ML-DD-RSH-CAM gives H(i) in Al2O5Ti [Cmcm, #63] (remark: further charges may be stable) an E(0/−) - E_VBM of 5.56 eV. ML-r²SCAN gives amorphous Fe73Si22B5 oxynitride with 39% N (remark: a learned potential made the glass) a static dielectric constant ε0 of 13.2.